About these data: all values are estimated by a machine-learned model of the named method and are neither calculated nor measured. Some random noise has been added.

The ML-HSE06 data give the pair dissociation energy (energy needed to split the neutral pair into isolated neutral defects) for a defect pair in Si with one Ti atom in an interstitial position next to substitutional Cu on the Si site as about 2.7 eV.
At the ML-HSE06 level, the pair dissociation energy (energy needed to split the neutral pair into isolated neutral defects) for a pair of adjacent defects in SiGe, ordered as zinc blende (the real alloy is random) comprising an extra Ta atom between lattice sites and Li at an interstitial site is 0.5 eV.
For substitutional Cd with an extra Al atom between lattice sites as its nearest neighbour in silicon, the pair binding energy (energy of the isolated neutral defects minus that of the neutral pair) at the ML-HSE06 level of theory is 2.9 eV.
ML-HSE06 interstitial binding energy (relative to the existing neutral cluster and a distant neutral interstitial, positive if bound) for Ge containing interstitial Ag attached to a vacancy whose nearest neighbours include one Mg: 2.9 eV.
